Output of a DFT surrogate for known or invented materials.

| Compound | Space group | System | Functional | Remark | Result |
|---|---|---|---|---|---|
| CsKAgPO4 | Pnma | temperature: 300 | ML-DFT-r2SCAN | - | lattice contribution to the thermal conductivity at 300 K (directional average, single isotope per element, r2SCAN + BTE) 0.67 W m-1 K-1 |
| Cd2MgGe2O7 | P-421m | O vacancy | ML-DFT-HSE06 | further charges may be stable | donor level (+/0) above Ev 2.01 eV |